Machine-learning estimates, not calculations

According to ML-estimated HSE06, Ta on Hf's site next to Te on O's site in polar orthorhombic HfO2 (remark: shallow levels aren't counted) has a ε(-2/-3) above the valence band maximum of 5.25 eV.
At the ML-HSE06 level, an extra Cu atom between lattice sites as a nearest neighbour of Cl substituting for O in α-Al2O3 (remark: shallow levels aren't counted) shows a ε(+2/0) above the valence band maximum of 6.59 eV.
According to ML-predicted HSE06, Ba on C's site next to N on C's site in 3C-SiC [F-43m] (remark: shallow levels aren't counted) has a (+2/+1) level measured from the valence band maximum of 0.56 eV.
At the ML-predicted HSE06 level, silver replacing a gallium atom paired with tellurium in place of one nitrogen atom in hexagonal GaN (remark: shallow levels aren't counted) shows a thermodynamic charge transition level (+1/0) from the valence band of 1.01 eV.
At the ML-estimated HSE06 level, carbon at an oxygen site next to copper substituting for zirconium in Hf0.5Zr0.5O2 in hafnia's polar orthorhombic form, with Hf and Zr in alternate (001) planes (remark: shallow levels aren't counted) shows a +1/0 charge-state transition energy above the VBM of 3.5 eV.
According to estimated HSE06, a single Se atom replacing N immediately neighbouring N substituting for B in bulk hexagonal BN (remark: shallow levels aren't counted) has a transition level for +2/+1 relative to the VBM of 0.23 eV.